Machine-learning estimates, not calculations

{"compound": "F-43m ScPtSb(110) on R-3c LaAlO3(10-14)", "method": "ML-predicted r2SCAN+rVV10", "work of separation [J/m²]": 1.3}
{"compound": "F-43m CdS(110) on Pnma PbBi2S4(001)", "method": "ML-predicted r2SCAN+rVV10", "work of separation [J/m²]": 0.5}
{"compound": "film of Ir(111) on aluminium diboride-structured MgB2(10−11)", "method": "ML-predicted r2SCAN+rVV10", "remark": "this method has passed no lab check, and failed one on pairs that react", "work of separation [J/m²]": 3.9}
{"compound": "bcc Na(100) on a cubic Ge(100) substrate", "method": "ML-predicted r2SCAN+rVV10", "remark": "this method failed a lab check: work of separation", "work of separation [J/m²]": 1.9}
{"compound": "bcc Mo(100) on a rhombohedral Ba3Nb2O8(01-12) substrate", "method": "ML-predicted r2SCAN+rVV10", "remark": "this method failed a lab check: work of separation", "work of separation [J/m²]": 1}
{"compound": "hexagonal Hf(0001) on an antifluorite Ir2P(110) substrate", "method": "ML-predicted r2SCAN+rVV10", "work of separation [J/m²]": 5.5}
{"compound": "rock-salt MgO(100) on an orthorhombic Rb2S3(010) substrate", "method": "ML-predicted r2SCAN+rVV10", "work of separation [J/m²]": 0.4}
{"compound": "Pd(111) on TiSi(110) (FeB structure)", "method": "ML-predicted r2SCAN+rVV10", "remark": "this method has passed no lab check, and failed one on pairs that react", "work of separation [J/m²]": 3.9}
{"compound": "Cd(0001) on Ti-ended Ti5Si3(10−11) (Mn5Si3 structure)", "method": "ML-predicted r2SCAN+rVV10", "remark": "this method has passed no lab check, and failed one on pairs that react", "work of separation [J/m²]": 2.1}
{"compound": "orthorhombic Fe3Al2Si4(001) on a bcc Li(100) substrate", "method": "ML-predicted r2SCAN+rVV10", "work of separation [J/m²]": 2.3}
{"compound": "cubic NaCl(110) on a β-YSF(10-10) substrate", "method": "ML-predicted r2SCAN+rVV10", "work of separation [J/m²]": 0.6}
{"compound": "cubic Ir(110) on an orthorhombic MgGeN2(010) substrate", "method": "ML-predicted r2SCAN+rVV10", "remark": "this method failed a lab check: work of separation", "work of separation [J/m²]": 2.8}
{"compound": "trigonal SrZn2P2(0001) on a cubic K2PdCl6(111) substrate", "method": "ML-predicted r2SCAN+rVV10", "work of separation [J/m²]": 0.8}
{"compound": "orthorhombic TiGe2(001) on a hexagonal La(0001) substrate", "method": "ML-predicted r2SCAN+rVV10", "work of separation [J/m²]": 2.5}
{"compound": "β-WP2(111) on a hexagonal ZrNi3(0001) substrate", "method": "ML-predicted r2SCAN+rVV10", "work of separation [J/m²]": 3.8}
{"compound": "film of Na(110) on MnP-structured PtSi(210)", "method": "ML-predicted r2SCAN+rVV10", "remark": "this method has passed no lab check, and failed one on pairs that react", "work of separation [J/m²]": 1.7}